Machine-learning estimates, not calculations

crystal; symmetry; case; functional; result
diamond cubic silicon; -; complex of an In substitutional and a Cl substitutional; ML-predicted DFT-HSE06; binding energy (positive if they attract) (Cl_Si(+3) + In_Si(-1) → Cl_Si–In_Si(+2)) 2.22 eV
HfO2; Pca21; B on Hf's site next to Ti on Hf's site; ML-predicted DFT-HSE06; binding energy (positive if they attract) (B_Hf(-3) + Ti_Hf(-2) → B_Hf–Ti_Hf(-5)) -0.42 eV
wurtzite gallium nitride; -; complex of interstitial Li and a Ta atom occupying a Ga lattice site; ML-DFT-HSE06; binding energy (positive if they attract) (between neutral defects) 0.28 eV
alpha-quartz SiO2; P3221; Cd on Si's site next to Y on Si's site; ML-predicted DFT-HSE06; binding energy (positive if they attract) (Fermi level at the conduction band's bottom) -1.67 eV
2H-molybdenum disulphide; P63/mmc; complex of a W atom occupying a Mo lattice site and a Ca atom occupying a Mo lattice site; ML-predicted DFT-HSE06; binding energy (positive if they attract) (between neutral defects) 0.1 eV
diamond-cubic germanium; Fd-3m; complex of interstitial H and interstitial C; ML-estimated DFT-HSE06; binding energy (positive if they attract) (C_i(-1) + H_i(+1) → C_i–H_i(0)) 2.3 eV
monoclinic zirconium dioxide; -; complex of interstitial Na and interstitial Na; ML-predicted DFT-HSE06; binding energy (positive if they attract) (Na_i(+1) + Na_i(+1) → Na_i–Na_i(+2)) -0.04 eV
zinc-blende SiGe; -; complex of interstitial N and a P atom occupying a Ge lattice site, an ordered alloy; ML-DFT-HSE06; binding energy (positive if they attract) (P_Ge(+1) + N_i(-1) → P_Ge–N_i(0)) 0.89 eV
wurtzite aluminum nitride; P63mc; complex of interstitial O and a Zn atom occupying an Al lattice site; ML-predicted DFT-HSE06; binding energy (positive if they attract) (between neutral defects) 0.65 eV
hexagonal lanthana; P-3m1; complex of interstitial Ni and interstitial Cl; ML-estimated DFT-HSE06; binding energy (positive if they attract) (Cl_i(+1) + Ni_i(+3) → Cl_i–Ni_i(+4)) -0.11 eV